# Predictions of a model fitted to DFT for materials that may not exist

Calculations on hexagonal lithium calcium niobium oxide (LiCaNb₃O₆) (space group No. 188) with ML-r2SCAN meta-GGA yield an isotopically pure average lattice thermal conductivity at room temperature (r2SCAN, BTE) of 10.5 W/(m K). With ML-r2SCAN meta-GGA, we obtain for monoclinic Li₄PtGeO₆ (space group No. 5) (T = 300 K) a phonon thermal conductivity of the isotopically pure crystal of 5.4 W/(m K). With ML-r²SCAN+rVV10, we obtain for tetragonal Ca₅OS₄ (space group No. 119) an isotopically pure average lattice thermal conductivity at room temperature (r2SCAN, BTE) of 6.0 W/(m K). With ML-r2SCAN meta-GGA, we obtain for Sr12Ca5Mg8Se15S10 (space group P-1) (temperature: 300) an isotopically pure average lattice thermal conductivity at room temperature (r2SCAN, BTE) of 2.94 W/(m K).